ML estimates.

Fm-3m Rb2PtCl6(100) on F-43m SiGe(110)
functional: ML-r2SCAN+rVV10 with HSE06 band edges
conduction offset (film less substrate): 0.27 eV